Estimates, from a fitted model

Each compound, then its ML-estimated hardness [GPa]
Ag1 Ce1 Eu1 Se3: 1.68
Pr1.88Er0.12Se2O: 4.08